Within ML-DFT-r2SCAN, Sc4HfP5 (I4/mmm) is found to have an imaginary part of the interband dielectric function at 1.25 eV of 10.

Within ML-r2SCAN+U, Ni2ZnMnO4 (I-42m) is found to have an elastic stiffness C33 of 181 GPa.